Machine-learning estimates for possibly hypothetical materials (not first-principles results)

ML-r²SCAN+rVV10 run on Cl10 Hf1 Li1 Na1 Np1 [P-31c] finished: m_e* = 28 m_e
ML-r²SCAN+rVV10 run on Bi3 K2 Rb1 S6 [P-3m1] finished: m_e* = 0.34 m_e
ML-r²SCAN+rVV10, without spin-orbit coupling, over all directions run on Ar1 Ba1 Pb3 S4 [R-3m] finished: m_e* = 0.33 m_e
ML-r²SCAN run on Ag2 Be1 Si1 Te4 [Cmc21] finished: m_e* = 0.34 m_e
ML-r²SCAN run on K2 Se2 Zn1 [Ibam] finished: m_e* = 0.268 m_e
ML-r²SCAN run on Al1 Be3 N3 [P-31m] finished: m_e* = 0.62 m_e
ML-r²SCAN+rVV10 run on C13H15NbO3 [P21] finished: m_e* = 10.8 m_e
ML-r²SCAN run on Ag1 Cu2 F10 K3 Rb2 [P4/mbm] finished: m_e* = 5.4 m_e